Estimates for ideal, clean interfaces

Si-terminated Mo3Si (110) covered by CuAu (101)
functional: ML-estimated r2SCAN+rVV10
remark: this method has passed no lab check, and failed one on pairs that react
work of separation: 2.9 J/m²

YSi2 (001) (I41/amd)/HoTe (100) (Fm-3m) junction
functional: ML-estimated r2SCAN+rVV10
work of separation: 1.2 J/m²

MgTiO3 (0001) covered by Ca (111)
functional: ML-estimated r2SCAN+rVV10
remark: this method failed a lab check: a work of adhesion's change between two substrates
work of separation: 1.8 J/m²

CuI (0001)B (P63mc)/InP (111)A (F-43m) junction
functional: ML-estimated r2SCAN+rVV10
work of separation: 1.2 J/m²

YF3 (001) covered by NiAl (110)
functional: ML-estimated r2SCAN+rVV10
remark: this method failed a lab check: a work of adhesion's change between two substrates
work of separation: 0.6 J/m²

Pm-3m SrHg(110) on Pnma SrNbO3(010)
functional: ML-estimated r2SCAN+rVV10
work of separation: 1.1 J/m²

P63/mmc Zr(0001) on Cmcm ZrSi2(010)
functional: ML-estimated r2SCAN+rVV10
work of separation: 4.5 J/m²

Cs (110) (Im-3m)/LaMg3 (110) (Fm-3m) junction
functional: ML-estimated r2SCAN+rVV10
work of separation: 0.5 J/m²

HgIn (01-12) (R-3m)/Li (100) (Im-3m) junction
functional: ML-estimated r2SCAN+rVV10
work of separation: 1.7 J/m²

PdCoO2 (01-12) (R-3m)/Nb2Se9 (010) (P-1) junction
functional: ML-estimated r2SCAN+rVV10
remark: this method failed a lab check: work of separation
work of separation: 0.9 J/m²

P63/mmc Nb2AlC(0001) on Fm-3m NbN(100)
functional: ML-estimated r2SCAN+rVV10
work of separation: 3.5 J/m²

Mo (100) (Im-3m)/LaRhO3 (001) (Pnma) junction
functional: ML-estimated r2SCAN+rVV10
remark: this method failed a lab check: work of separation
work of separation: 4.4 J/m²

W(110) on NbSi2(0001) (C40 structure)
functional: ML-estimated r2SCAN+rVV10
remark: this method has passed no lab check, and failed one on pairs that react
work of separation: 4.9 J/m²

P21/m MoTe2(001) on 4H SiC(10-10)
functional: ML-estimated r2SCAN+rVV10
remark: this method failed a lab check: work of separation
work of separation: 0.5 J/m²

Ni3P (110) (I-4)/Nb3Ge (111) (Pm-3n) junction
functional: ML-estimated r2SCAN+rVV10
work of separation: 3.7 J/m²

PtTe2 (0001) (P-3m1)/Ir4Si5 (10-1) (P21/m) junction
functional: ML-estimated r2SCAN+rVV10
work of separation: 1.1 J/m²

Pnma SrCaSn(001) on F-43m ZnTe(111)B
functional: ML-estimated r2SCAN+rVV10
work of separation: 1 J/m²

MgSb2O6 (001) (P42/mnm)/Ba2SnO4 (001) (I4/mmm) junction
functional: ML-estimated r2SCAN+rVV10
work of separation: 1 J/m²

BN (0001) (P63/mmc)/PtO2 (100) (Pnnm) junction
functional: ML-estimated r2SCAN+rVV10
work of separation: 0.5 J/m²

YbPd (110) (Pm-3m)/PdCu3 (100) (Pm-3m) junction
functional: ML-estimated r2SCAN+rVV10
work of separation: 2.8 J/m²

Sb (01-15) (R-3m)/Ta2Ni (110) (I4/mcm) junction
functional: ML-estimated r2SCAN+rVV10
work of separation: 3.2 J/m²

YAg (110) (Pm-3m)/RuB2 (100) (Pmmn) junction
functional: ML-estimated r2SCAN+rVV10
work of separation: 3.2 J/m²

Ca2Ge (001) (Pnma)/Sr2SnS4 (010) (Ama2) junction
functional: ML-estimated r2SCAN+rVV10
work of separation: 1.3 J/m²

Ca(001) on IrO2(110) (rutile structure)
functional: ML-estimated r2SCAN+rVV10
remark: this method has passed no lab check, and failed one on pairs that react
work of separation: 3.9 J/m²

Ti (0001) (P63/mmc)/Pd7Se4 (010) (P21212) junction
functional: ML-estimated r2SCAN+rVV10
work of separation: 4.2 J/m²

Ni3S2 (01-12) (R32)/TiC (100) (Fm-3m) junction
functional: ML-estimated r2SCAN+rVV10
work of separation: 2.6 J/m²

Ni3Se2 (10-11) (R32)/CoSn (10-10) (P6/mmm) junction
functional: ML-estimated r2SCAN+rVV10
work of separation: 1.8 J/m²

Zr2Ni (110) (I4/mcm)/Ca2Sn (100) (Pnma) junction
functional: ML-estimated r2SCAN+rVV10
remark: this method failed a lab check: work of separation
work of separation: 1.9 J/m²

TiSi2 (111) (Fddd)/LaMg (110) (Pm-3m) junction
functional: ML-estimated r2SCAN+rVV10
work of separation: 2.5 J/m²

Li (100) (Im-3m)/Sr3Ti2O7 (001) (I4/mmm) junction
functional: ML-estimated r2SCAN+rVV10
remark: this method failed a lab check: work of separation
work of separation: 1 J/m²

Pm-3m TbZn(100) on C2/c BiVO4(010)
functional: ML-estimated r2SCAN+rVV10
remark: this method failed a lab check: work of separation
work of separation: 3.6 J/m²

ZrRu (100) (Pm-3m)/MgB4 (001) (Pnma) junction
functional: ML-estimated r2SCAN+rVV10
remark: this method failed a lab check: work of separation
work of separation: 4.3 J/m²